Estimates, from a fitted model

Columns: ML-estimated forbidden gap [electronvolts]; ML-estimated hardness H [gigapascals]; ML-estimated average atomic volume [Å³/atom]; ML-estimated Debye temperature [K]
RbTa(CuS2)2 | 2.69 2.2 24.1 203
Zn$_{4}$Ho$_{8}$Sr$_{5}$O$_{21}$ | 4.82 8 13.37 407
Sb$_{2}$Se$_{2.9}$S$_{0.1}$ | 1.16 0.8 27.0 174
Na$_{0.7}$Ag$_{0.3}$InI$_{4}$O$_{12}$ | 3.52 2.8 15.41 233
Be$_{3}$As$_{2}$ | 1.33 6.0 14.31 495
Al$_{2}$BaGeS$_{6}$ | 3.53 4.7 23.3 292
PbBaS$_{3}$ | 1.63 1.4 27.5 200
Rb$_{0.92}$Cs$_{0.08}$YS$_{2}$ | 3.96 2.1 27.3 289
KInSe1.31Ge0.69 | 1.38 1.6 29.8 181
Ni$_{6}$YLiO$_{8}$ | 3.07 9 9.88 542
YbCsAs$_{4}$O$_{12}$ | 3.70 5.9 15.35 325
LuP₀.₉₆As₀.₀₄O₄ | 8.23 8 11.55 488
YCuP$_{2}$S$_{6}$ | 2.42 2.6 21.4 248
K$_{0.1}$Na$_{0.9}$BiSe$_{2}$ | 0.69 0.9 27.0 201
Li$_{2}$Cd$_{3}$Si$_{4}$O$_{12}$ | 5.15 6.5 11.69 474
Ba1.95Sn0.05GeS4 | 3.06 2.1 27.1 211
Ti$_{2}$Li$_{2}$Ca$_{2}$O$_{7}$ | 3.91 5.9 11.04 600
Te2ErSbO | 0.56 2.1 25.2 183
Tl$_{4}$Sn$_{7}$Sb$_{4}$Ir$_{2}$S$_{19}$ | 1.42 1.4 25.1 197
InSb$_{2}$Se$_{4}$Cl | 1.37 0.9 26.8 177
Cd$_{2}$Nd$_{2}$Ba$_{4}$O$_{9}$ | 3.54 5.0 17.55 306
EuLi$_{2}$GeSe$_{4}$ | 2.21 2.0 23.8 224
Lu$_{2}$Te$_{3}$ | 1.22 2.2 32.6 184
MnSiO4 | 2.16 13 11.03 603